Task: estimate the ML-hybrid DFT (HSE06) result for selenium-site iodine (ISe) in YPSe₄ in P1̄ (remark: further charges may be stable).
Answer: transition level above valence band (+1/0) 1.2 eV

Task: estimate the ML-DD-RSH-CAM result for Ti on Mo's site in SrMoO4 in I41/a (remark: further charges may be stable).
Answer: transition level above valence band (+1/0) 3.0 eV

Task: estimate the ML-r2SCAN with HSE06 band edges result for a native gallium interstitial (Gaᵢ) in KBaCr₂In₄GaO₁₅ in P2₁ (remark: further charges may be stable).
Answer: transition level above valence band (+1/0) 2.4 eV

Task: estimate the ML-DD-RSH-CAM result for tantalum-site nickel (NiTa) in LuTaO₄ in I4₁/a (remark: further charges may be stable).
Answer: transition level above valence band (+1/0) 1.4 eV

Task: estimate the ML-r2SCAN with HSE06 band edges result for a native oxygen interstitial (Oᵢ) in Zn₃O(MoO₄)₂ in P2₁/m (remark: further charges may be stable).
Answer: transition level above valence band (+1/0) 0.9 eV

Q: What does ML-DD-RSH-CAM give for O on As's site in SiAs2 in Pbam (remark: further charges may be stable)?
A: The transition level above valence band (+1/0) is 0.4 eV.

Task: estimate the ML-r2SCAN with HSE06 band edges result for interstitial Cl in InCl3 in R-3c (remark: further charges may be stable).
Answer: transition level above valence band (+1/0) 2.0 eV

Task: estimate the ML-hybrid DFT (HSE06) result for sulfur on the indium site (SIn) in FeInIrS₅ in P2/m (remark: further charges may be stable).
Answer: transition level above valence band (+1/0) 0.6 eV

Q: What does ML-hybrid DFT (HSE06) give for indium on the zinc site (InZn) in Zn₂InAsN₄ in Pmn2₁ (remark: further charges may be stable)?
A: The transition level above valence band (+1/0) is 2.2 eV.

Task: estimate the ML-r2SCAN with HSE06 band edges result for a native germanium interstitial (Geᵢ) in Ba₂SrSi₄GeO₁₃ in Cm (remark: further charges may be stable).
Answer: transition level above valence band (+1/0) 3.9 eV

Q: What does ML-r2SCAN+rVV10 with HSE06 band edges give for a selenium vacancy (VSe) in CaY₂HfSe₆ in C2 (remark: further charges may be stable)?
A: The transition level above valence band (+1/0) is 1.9 eV.

Q: What does ML-hybrid DFT (HSE06) give for a molybdenum vacancy (VMo) in Mg₃MoN₄ in Pmn2₁ (remark: further charges may be stable)?
A: The transition level above valence band (+1/0) is 2.8 eV.

Q: What does ML-hybrid DFT (HSE06) give for sulfur on the cesium site (SCs) in Cs₂BeCrS₄ in Fddd (remark: further charges may be stable)?
A: The transition level above valence band (+1/0) is 0.6 eV.

Q: What does ML-hybrid DFT (HSE06) give for sulfur-site nitrogen (NS) in BS₂ in P2₁/c (remark: further charges may be stable)?
A: The transition level above valence band (+1/0) is 0.3 eV.

Task: estimate the ML-hybrid DFT (HSE06) result for F on Te's site in Cs2Sc2ZrTe6 in C2/m (remark: further charges may be stable).
Answer: transition level above valence band (+1/0) 0.9 eV

Task: estimate the ML-hybrid DFT (HSE06) result for the hydrogen interstitial (Hᵢ) in K₂CaUSe₄ in P2/m (remark: further charges may be stable).
Answer: transition level above valence band (+1/0) 1.0 eV

Q: What does ML-hybrid DFT (HSE06) give for P on S's site in CsTmS2 in R-3m (remark: further charges may be stable; 4f levels left out)?
A: The transition level above valence band (+1/0) is 0.9 eV.

Q: What does ML-hybrid DFT (HSE06) give for Fe on Mg's site in MgZnSe2 in P-4m2 (remark: further charges may be stable)?
A: The transition level above valence band (+1/0) is 0.7 eV.

Q: What does ML-hybrid DFT (HSE06) give for oxygen-site chlorine (ClO) in BaMo₄O₈(PO₄)₂ in I4̄2m (remark: further charges may be stable)?
A: The transition level above valence band (+1/0) is 1.1 eV.

Q: What does ML-r2SCAN+rVV10 with HSE06 band edges give for scandium-site zirconium (ZrSc) in CsScSiS₄ in P2₁/m (remark: further charges may be stable)?
A: The transition level above valence band (+1/0) is 2.3 eV.

Task: estimate the ML-r2SCAN with HSE06 band edges result for tantalum-site molybdenum (MoTa) in CsTaB₂O₆ in Pmn2₁ (remark: further charges may be stable).
Answer: transition level above valence band (+1/0) 3.4 eV

Q: What does ML-hybrid DFT (HSE06) give for a phosphorus vacancy (VP) in CaSi₇P₁₀ in P1 (remark: further charges may be stable)?
A: The transition level above valence band (+1/0) is 1.0 eV.

Q: What does ML-r2SCAN+rVV10 with HSE06 band edges give for P on Zn's site in BeZnP2 in Pca21 (remark: further charges may be stable)?
A: The transition level above valence band (+1/0) is 0.7 eV.

Task: estimate the ML-DD-RSH-CAM result for arsenic-site nitrogen (NAs) in GaAs in P6₃mc (remark: further charges may be stable).
Answer: transition level above valence band (+1/0) 0.0 eV